Estimated by a model fitted to DFT

When CdZnTe$_{2}$ (001) (P$\bar{4}$m2) [zincblende (100)] on top of CaS (100) (Fm$\bar{3}$m) is calculated with surrogate r²SCAN+rVV10, the ideal work of separation is 0.47 J/m^2.